Estimated by a model fitted to DFT

According to ML-predicted r2SCAN+rVV10, a film of Rh(001) on orthorhombic perovskite-type SrSnO₃(001) (remark: this method failed a lab check: a work of adhesion's change between two substrates) has a reversible work per unit area to separate the interface into two free surfaces of 2.34 J/m².
According to ML-predicted r2SCAN+rVV10, hexagonal NiAs(101̄0) on hexagonal Y₅Si₃(101̄0) has a work per unit area to separate the interface into two free surfaces of 2.95 J/m².
At the ML-predicted r2SCAN+rVV10 level, hexagonal Nb₂GaC(0001) on rhombohedral Ba₃Nb₂O₈(0001) (remark: this method failed a lab check: work of separation) shows a work per unit area to separate the interface into two free surfaces of 1.42 J/m².
At the ML-predicted r2SCAN+rVV10 level, tetragonal Y₂BiO₂(101) on hexagonal Sc₅Ge₃(0001) shows a work per unit area to separate the interface into two free surfaces of 2.16 J/m².